Properties predicted by machine learning for materials that may not exist (not calculations).

* Zr3Ge2Mo5O25 [I4/mmm, tetragonal]: ML-r2SCAN+rVV10 hole effective mass 7 m0
* LaZnB5O10 (lanthanum zinc pentaborate) [P2_1/c, monoclinic], (001)-oriented surface: ML-r2SCAN meta-GGA E_vac − E_VBM 7.0 eV